Calculated results with some random noise added

We ran approximate HSE06 on N on O's site next to Ti on Mg's site in rock-salt MgO and found that its transition level for +1/0 relative to the VBM is 3.71 eV.
We ran approximate HSE06 on interstitial B, q = +1 in β-Si3N4 and found that its hopping barrier for long-range diffusion (along [0 0 1]) is 1.31 eV.
When C on O's site next to F on O's site in β-Ga2O3 in C2/m is calculated with approximate HSE06 (remark: C_O–F_O(+5) may not be converged), the energy released by the reaction C_O(+4) + F_O(+1) → C_O–F_O(+5) is -1.22 eV.
When the F interstitial paired with the H interstitial at nearest-neighbour distance in bixbyite In2O3 in Ia-3 is calculated with approximate HSE06 (remark: F_i can rearrange into a lower defect), the binding energy (positive if they attract) (Fermi level at mid-gap) is 1.01 eV.
When diffusing Ta interstitials carrying total charge +5 in wurtzite ZnO is calculated with approximate r2SCAN (remark: In r2SCAN a form with the displaced host atom further from the guest, or the host further rearranged, lies up to 0.8 eV below the lowest compact form), the energy barrier for diffusion (excluding formation) (within the (0 0 1) plane) is 1.31 eV.
We ran approximate HSE06 on the nearest-neighbour configuration of one La atom in place of a host Ca atom and a vacancy on the F sublattice in fluorite CaF2 and found that its location of ε(0/-1) above the valence band edge is 8.53 eV.
When a nearest-neighbor pair of Ga at a Hf site and Al at a Hf site in HfZrO4 in Pc (an ordered alloy) is calculated with approximate HSE06, the association energy for Al_Hf(-1) + Ga_Hf(-1) → Al_Hf–Ga_Hf(-2) is 0.18 eV.
We ran approximate HSE06 on Zn on the Si sublattice with S substituting for Si as its nearest neighbour in diamond cubic Si and found that its binding energy (positive if they attract) (S_Si(+2) + Zn_Si(-1) → S_Si–Zn_Si(+1)) is 2.05 eV.